A machine-learned model estimated all of the following values to approximate the stated functional; they are not calculations or measurements. Some random noise has been added.

What does ML-estimated HSE06 give for the association energy for neutral pair from neutral constituents (energy released on pairing) of the Si_Se–Zr_i pair in zinc blende ZnSe (#216)? 4.3 eV.
For a Cl$_{\mathrm{i}}$-Mn$_{\mathrm{i}}$ pair in sinoite (Si$_{2}$N$_{2}$O), we find the ML-estimated HSE06 binding energy (positive if they attract) (between neutral defects) to be 4.99 eV.
For the complex binding energy for neutral pair from neutral constituents (positive if bound) of a defect pair of a Bi dopant on a N site and a Br dopant on a N site (BiN–BrN) in GaN (gallium(III) nitride), ML-estimated HSE06 yields 0.1 eV.
In this work, the separation energy per unit area (after relaxation, impurity kept on the side that minimizes the energy) for a layer of In (101) on a substrate of rock salt-structured TaN (110) with 0.73 ML of boron sandwiched between them (remark: this method has passed no lab check, and failed one on pairs that react) at the ML-estimated r²SCAN+rVV10 level is 1.6 J/m^2.
Modelling bismuth on the Si sublattice at the Si (111) face beneath a layer of NbB (remark: an idealized interface) with ML-estimated r2SCAN, one finds that the bulk-to-interface segregation energy is -1.4 eV.
